Approximate values: calculated results with some random noise added.

In the approximate HSE06 description of a defect pair of an oxygen self-interstitial and hafnium at the lanthanum position in hexagonal La2O3 (P-3m1) (remark: the host may rearrange around Hf_La–O_i(-3)), the transition level above valence band (-1/-3) is about 5.0 eV.
What does approximate HSE06 give for the transition level above valence band (-1/-2) of a defect pair of a vacancy on the oxygen sublattice and aluminum at the silicon position in hafnon (HfSiO4)? about 7.02 eV.
For Si on Ge's site next to interstitial H in α-quartz GeO2 (P3121) (remark: the host may rearrange around Si_Ge–H_i(-1)), the transition level above valence band (+1/-1) at the approximate r2SCAN level of theory is 3.14 eV.
According to approximate PBE0, the transition level above valence band (+3/+2) for a defect pair of silicon at the yttrium position and germanium at the yttrium position in cubic Y2O3 equals 0.88 eV.
Question: For Fe on Ga's site next to Ge on Ga's site in β-Ga2O3 (C2/m), what is the transition level above valence band (+1/0) in approximate HSE06? Answer: 3.4 eV.
What does approximate PBE0 give for the transition level above valence band (-1/-2) of C on N's site next to Hf on Si's site in β-Si3N4 (P63/m) (remark: some electrons of C_N–Hf_Si(-2) may be the host's own)? about 6.37 eV.
For a defect pair of silicon at the aluminum position and magnesium at the aluminum position in rhombohedral AlLaO3, we find the approximate HSE06 transition level above valence band (+2/+1) to be about 0.3 eV.
The short answer is that the approximate PBE0 transition level above valence band (+4/+3) for a defect pair of a nitrogen interstitial and a hydrogen interstitial in monoclinic HfO2 (remark: H_i–N_i can rearrange into a lower defect) is about 1.02 eV.
